Estimates for ideal, clean interfaces

Calculations on cubic GaAs(100) covered by monoclinic Ni3Sn4(001) with ML-estimated r²SCAN+rVV10 (remark: this method failed a lab check: work of separation) yield a work of separation of 1.26 J/m². With ML-estimated r²SCAN+rVV10, we obtain for rhombohedral B6As(10-11) covered by monoclinic CoGe(100) (remark: this method failed a lab check: work of separation) a work of separation of 2.54 J/m². Calculations on cubic ScSb(100) covered by rhombohedral MoB2(01-12) with ML-estimated r²SCAN+rVV10 yield a work of separation of 2.08 J/m². With ML-estimated r²SCAN+rVV10, we obtain for tetragonal CaMoO4(101) covered by tetragonal CuAl2(101) (remark: this method failed a lab check: work of separation) a work of separation of 0.8 J/m². With ML-estimated r²SCAN+rVV10, we obtain for tetragonal NiF2(100) covered by hexagonal InGaO3(10-12) a work of separation of 0.83 J/m². Calculations on orthorhombic MoO3(100) covered by trigonal Sm2O2S(01-11) with ML-estimated r²SCAN+rVV10 yield a work of separation of 0.82 J/m². With ML-estimated r²SCAN+rVV10, we obtain for tetragonal ThOS(001) covered by orthorhombic Y3Ge5(001) (remark: this method failed a lab check: work of separation) a work of separation of 0.87 J/m². Calculations on tetragonal TaAs(001) covered by cubic LaRh2(100) with ML-estimated r²SCAN+rVV10 yield a work of separation of 3.94 J/m². With ML-estimated r²SCAN+rVV10, we obtain for hexagonal K3Sb(0001) covered by orthorhombic AlGaN2(010) [wurtzite (10-10)] a work of separation of 1.12 J/m². Calculations on Pm-3m YZn(110) on Pm-3m LaPb3(110) with ML-estimated r²SCAN+rVV10 yield a work of separation of 2.17 J/m². Calculations on antifluorite Na2O(111) covered by cubic BaMoO3(111) with ML-estimated r²SCAN+rVV10 (remark: this method failed a lab check: work of separation) yield a work of separation of 0.76 J/m². With ML-estimated r²SCAN+rVV10, we obtain for orthorhombic antiperovskite Ba3GeO(010) covered by tetragonal Na2HgO2(001) a work of separation of 0.66 J/m². With ML-estimated r²SCAN+rVV10, we obtain for tetragonal TiAl3(001) covered by cubic Ir(110) a work of separation of 5.68 J/m². With ML-estimated r²SCAN+rVV10, we obtain for Fm-3m ThGe(100) on R-3c Ga2O3(10-11) (remark: this method failed a lab check: work of separation) a work of separation of 2.44 J/m². With ML-estimated r²SCAN+rVV10, we obtain for tetragonal BiOCl(001) covered by cubic GaAs(100) a work of separation of 0.45 J/m². Calculations on trigonal PtSe2(0001) covered by tetragonal WSi2(001) with ML-estimated r²SCAN+rVV10 yield a work of separation of 0.99 J/m². Calculations on face-centered cubic Pd(111) covered by tetragonal Ta2B(101) with ML-estimated r²SCAN+rVV10 yield a work of separation of 5.03 J/m². With ML-estimated r²SCAN+rVV10, we obtain for B1 KF(100) covered by cubic BaO(100) a work of separation of 0.64 J/m². Calculations on tetragonal Ba2ZnN2(101) covered by tetragonal FePt(001) with ML-estimated r²SCAN+rVV10 (remark: this method failed a lab check: work of separation) yield a work of separation of 0.59 J/m². Calculations on orthorhombic Pd3Te2(010) covered by cubic TiRu(110) with ML-estimated r²SCAN+rVV10 yield a work of separation of 3.09 J/m². With ML-estimated r²SCAN+rVV10, we obtain for tetragonal MnGa(001) covered by rock-salt ThGe(100) a work of separation of 2.59 J/m². With ML-estimated r²SCAN+rVV10, we obtain for cubic CdF2(110) covered by hexagonal Ti2GaC(0001) (remark: this method failed a lab check: work of separation) a work of separation of 3.86 J/m². With ML-estimated r²SCAN+rVV10, we obtain for tetragonal CuAl2(101) covered by tetragonal TiAl(110) a work of separation of 2.76 J/m². Calculations on orthorhombic Pd3Te2(010) covered by hexagonal Ta4AlC3(0001) with ML-estimated r²SCAN+rVV10 yield a work of separation of 3.29 J/m². With ML-estimated r²SCAN+rVV10, we obtain for cubic Rb2Te(110) covered by face-centered cubic Al(110) (remark: this method failed a lab check: work of separation) a work of separation of 0.43 J/m². Calculations on marcasite-type NiSb2(010) covered by TaN(10-11) [P-62m] with ML-estimated r²SCAN+rVV10 yield a work of separation of 1.75 J/m². With ML-estimated r²SCAN+rVV10, we obtain for cubic CsAu(110) covered by hexagonal MoP(10-11) (remark: this method failed a lab check: work of separation) a work of separation of 1.22 J/m². With ML-estimated r²SCAN+rVV10, we obtain for P63/mmc InSe(0001) on P63/mmc Al5C3N(0001) a work of separation of 0.3 J/m². With ML-estimated r²SCAN+rVV10, we obtain for monoclinic ZrSe3(001) covered by tetragonal NbAs(103) (remark: this method failed a lab check: work of separation) a work of separation of 0.58 J/m². With ML-estimated r²SCAN+rVV10, we obtain for tetragonal SrHBr(001) covered by pyrite-type PdAs2(100) (remark: this method failed a lab check: work of separation) a work of separation of 0.47 J/m². Calculations on tetragonal MnPd(001) covered by hexagonal NiSb(10-10) with ML-estimated r²SCAN+rVV10 yield a work of separation of 2.59 J/m². With ML-estimated r²SCAN+rVV10, we obtain for trigonal Ni2In3(01-11) covered by tetragonal TaP(001) a work of separation of 3.45 J/m².